Estimates, from a fitted model

compound | ML-estimated bulk modulus [gigapascals]
Re0.92W0.08B2 364
LaRu4In2.4Sb9.6 97
AlBaOsRu 86
Ni(GaH4)2 15.3
ZrMg2 61
CeCd5Se 57
P0.6Sb0.4 38.8
RbC3 23.9